ML estimates (not simulated directly)

PbTiO<sub>3</sub>/PbGeO<sub>3</sub> interface on a (001) SrTiO<sub>3</sub> substrate / an ML model of a dielectric-dependent hybrid with spin–orbit coupling (remark: this method failed a lab check) / electron barrier from the first layer into the second: -1.89 eV
Ba2NaSn7Ir4 (space group C2/m) / ML-DFT (r2SCAN) / predicted band gap: 0.00 eV
CaGeP<sub>2</sub> (space group C2/c) / ML-DFT (r2SCAN) / hole mass: 1.02 m_e
ZrO<sub>2</sub>–Ga<sub>3</sub>Si interface / ML-DFT (r2SCAN) (remark: a learned potential made the glass; this method failed a lab check) / effective work function: 3.96 eV
Hf<sub>6</sub>Cr<sub>10</sub>Ga<sub>2</sub>B<sub>6</sub>Ir<sub>3</sub> (space group P4/mbm) / ML-r²SCAN+rVV10 / energy of formation: -0.51 eV per atom
Os(0001) on KCl(001) (rock salt structure) / ML-r²SCAN+rVV10 (remark: this method failed a lab check) / work of separation: 0.44 J/m²
ZrO<sub>2</sub>–crystalline MoAlN<sub>2</sub> interface / ML-DFT (r2SCAN) (remark: a learned potential made the glass) / unrelaxed work of separation: 2.81 J/m²
Mg3Ta6Se8S4 (space group Pc), at 300 K / ML-DFT (r2SCAN) / isotopically pure lattice thermal conductivity: 7.2 W/(m K)